Estimated by a model fitted to DFT

orthorhombic YGe₃(021) grown on orthorhombic CuTe(001) by ML-estimated r2SCAN+rVV10 -> work of separation 0.41 J m-2
cubic MgPd(111) grown on ZrSi2-type HfGe₂(010) by ML-estimated r2SCAN+rVV10 -> work of separation 2.79 J m-2
cubic InP(110) grown on tetragonal Ba₂PbO₄(001) by ML-estimated r2SCAN+rVV10 -> work of separation 0.81 J m-2
fluorite-type PtIn₂(111) grown on A-type Nd₂O₃(01-11) by ML-estimated r2SCAN+rVV10 (remark: this method failed a lab check: work of separation) -> work of separation 0.81 J m-2
Fm-3m Ac(100) on I4mm BaSrTi2O6(110) [perovskite (100)] by ML-estimated r2SCAN+rVV10 (remark: this method failed a lab check: work of separation) -> work of separation 2.85 J m-2
α-CdP₂(110) grown on cubic ZnS(110) by ML-estimated r2SCAN+rVV10 -> work of separation 0.55 J m-2
cubic Pd₁₆S₇(110) grown on trigonal Ag₂F(01-11) by ML-estimated r2SCAN+rVV10 -> work of separation 1.8 J m-2
SiO₂(001) [P4₁2₁2] grown on orthorhombic PdS₂(001) by ML-estimated r2SCAN+rVV10 -> work of separation 0.6 J m-2